Estimated by a model fitted to DFT

ML-estimated r²SCAN+rVV10 run on Mo3Si(111) (Pm-3n)/Ti5Si4(100) (P41212) junction finished: work of separation = 4.52 J/m²
ML-estimated r²SCAN+rVV10 run on LiPd(10-10) (P-6m2)/Nb2B3(111) (Cmcm) junction finished: work of separation = 3.4 J/m²
ML-estimated r²SCAN+rVV10 run on MoP2(010) (Cmc21)/Al2O3(01-12) (R-3c) junction (remark: this method failed a lab check: work of separation) finished: work of separation = 0.67 J/m²
ML-estimated r²SCAN+rVV10 run on Pm-3m YZn(100) on Pnma Cr3C(001) finished: work of separation = 3.82 J/m²
ML-estimated r²SCAN+rVV10 run on R-3m KLaTe2(0001) on R-3 MgPdF6(0001) finished: work of separation = 1.03 J/m²
ML-estimated r²SCAN+rVV10 run on ThCl4(101) (I41/amd)/MgO(100) (Fm-3m) junction finished: work of separation = 0.25 J/m²
ML-estimated r²SCAN+rVV10 run on Gd2BiO2(103) (I4/mmm)/W(110) (Im-3m) junction finished: work of separation = 2.53 J/m²
ML-estimated r²SCAN+rVV10 run on BaSiF6(10-10) (R-3m)/BaTe(100) (Fm-3m) junction finished: work of separation = 0.37 J/m²
ML-estimated r²SCAN+rVV10 run on TaB(001) (Cmcm)/C(111) (Fd-3m) junction (remark: this method failed a lab check: work of separation) finished: work of separation = 5.91 J/m²
ML-estimated r²SCAN+rVV10 run on YB12(111) (Fm-3m)/BaI2(001) (Pnma) junction (remark: this method failed a lab check: work of separation) finished: work of separation = 0.43 J/m²
ML-estimated r²SCAN+rVV10 run on Tc(0001) (P63/mmc)/TiW(111) (Fd-3m) [bcc (111)] junction finished: work of separation = 4.64 J/m²
ML-estimated r²SCAN+rVV10 run on Cu(001)–AlN(10−10) (wurtzite type) interface (remark: this method failed its lab check) finished: work of separation = 2.24 J/m²
ML-estimated r²SCAN+rVV10 run on I4/mmm NbPd3(101) on I4/mmm La2BiO2(101) finished: work of separation = 2.62 J/m²
ML-estimated r²SCAN+rVV10 run on Au(001)–TiO2(100) (rutile structure) interface (remark: this method failed a lab check: a work of adhesion's change between two substrates) finished: work of separation = 0.5 J/m²
ML-estimated r²SCAN+rVV10 run on Th3P4(110) (I-43d)/GeO2(10-11) (P3121) junction finished: work of separation = 2.22 J/m²
ML-estimated r²SCAN+rVV10 run on VB2(10-12) (P6/mmm)/TaRu(110) (P4/mmm) junction finished: work of separation = 4.96 J/m²
ML-estimated r²SCAN+rVV10 run on Pm-3m NdCd(110) on P-3m1 CaI2(0001) (remark: this method failed a lab check: work of separation) finished: work of separation = 0.29 J/m²
ML-estimated r²SCAN+rVV10 run on Ni2Si(001) (Pnma)/Pd2Ge(11-21) (P-62m) junction finished: work of separation = 3.01 J/m²
ML-estimated r²SCAN+rVV10 run on Pt(100) (Fm-3m)/Nb(110) (Im-3m) junction finished: work of separation = 6.39 J/m²
ML-estimated r²SCAN+rVV10 run on Im-3m W(110) on C2/m MgV2O6(10-1) (remark: this method failed a lab check: work of separation) finished: work of separation = 2.35 J/m²
ML-estimated r²SCAN+rVV10 run on Pd(100) (Fm-3m)/Ti6Ge5(010) (Ibam) junction finished: work of separation = 4.16 J/m²
ML-estimated r²SCAN+rVV10 run on Nb5B6(010) (Cmmm)/Ag2SiS3(001) (P21/c) junction (remark: this method failed a lab check: work of separation) finished: work of separation = 2.12 J/m²
ML-estimated r²SCAN+rVV10 run on Ru2Si(100) (Pnma)/ZrW2(100) (Fd-3m) junction finished: work of separation = 6.06 J/m²
ML-estimated r²SCAN+rVV10 run on P63/mmc Cd(10-10) on Pnma PdGe(111) finished: work of separation = 1.97 J/m²
ML-estimated r²SCAN+rVV10 run on VN(100) (Fm-3m)/SnO2(101) (P42/mnm) junction (remark: this method failed a lab check: work of separation) finished: work of separation = 2 J/m²
ML-estimated r²SCAN+rVV10 run on MgSe(100) (Fm-3m)/NaMgF3(010) (Pnma) junction finished: work of separation = 0.94 J/m²
ML-estimated r²SCAN+rVV10 run on Ti5Al2C3(0001) (R-3m)/ZnRh2O4(111) (Fd-3m) junction (remark: this method failed a lab check: work of separation) finished: work of separation = 4 J/m²
ML-estimated r²SCAN+rVV10 run on Si(110) (Fd-3m)/InGaP2(112) (P-4m2) [zincblende (110)] junction finished: work of separation = 2.47 J/m²
ML-estimated r²SCAN+rVV10 run on BaZnF4(110) (Cmc21)/BaMg2Sb2(10-11) (P-3m1) junction finished: work of separation = 0.87 J/m²
ML-estimated r²SCAN+rVV10 run on PaIr3(100) (Pm-3m)/SnF4(001) (I4/mmm) junction (remark: this method failed a lab check: work of separation) finished: work of separation = 1.75 J/m²
ML-estimated r²SCAN+rVV10 run on NiSi2(110) (Fm-3m)/Ti3SiC2(0001) (P63/mmc) junction finished: work of separation = 4.32 J/m²
ML-estimated r²SCAN+rVV10 run on Pnma YFeO3(100) on Pnma CaTiO3(100) finished: work of separation = 3.16 J/m²